# Predictions of a model fitted to DFT for real and hypothetical materials

ML-r2SCAN meta-GGA predicts that orthorhombic Sr2ZnSe3 (Pnma, No. 62) has a r2SCAN electronic dielectric constant of 5.52. ML-r2SCAN meta-GGA gives Tm4Se3SCl4 (P2/c) a r2SCAN electronic dielectric constant of 4.90.